Properties predicted by machine learning for known or invented materials (not first-principles results):

ML-r2SCAN run on TaNbCAs [P-6m2] finished: modulus of rigidity = 138 GPa
ML-r2SCAN+rVV10 with HSE06 band edges run on monolayer MoS2 on CoSi2(111) (remark: this method failed a lab check) finished: φBn = 0.98 eV
ML-r2SCAN+rVV10 run on amorphous Hf0.77Ta0.18La0.05O2.06 (remark: a learned potential made the glass) finished: formation energy per atom = -3.61 eV/atom
ML-r2SCAN+rVV10 with HSE06 band edges run on CuGa2AsTe2 [I-4m2], Si on As's site (remark: further charges may be stable) finished: (0/-1) thermodynamic transition level above the valence band edge = 0.02 eV
ML-r2SCAN run on YNi4Ga6 [C2] finished: plasma frequency ωp = 3.36 eV
ML-r2SCAN run on MgZnCo2Si2 [P21/c] finished: modulus of rigidity = 70 GPa
ML-r2SCAN+rVV10 run on MnOTe [R3m] finished: modulus of rigidity = 18.3 GPa
ML-r2SCAN with HSE06's shift run on amorphous Al72B21Ni7 oxynitride with 79% N (remark: a learned potential made the glass; this method failed a lab check) finished: predicted Tauc gap = 3.80 eV